Values estimated by a neural network for real and hypothetical materials (not calculations).

tetragonal BaPdAuIn2 (P4/nmm); ML-DFT (r2SCAN); intensity reflection coefficient at 450 nm 54.0 %
monoclinic AgIr8Ge2 (C2/m); ML-DFT (r2SCAN); intensity reflection coefficient at 450 nm 62.3 %
tetragonal Pd5BiTe (P4/mmm); ML-DFT (r2SCAN); intensity reflection coefficient at 450 nm 48.6 %
tetragonal Nb4GeBe (P4/mcc); ML-DFT (r2SCAN); intensity reflection coefficient at 450 nm 54.0 %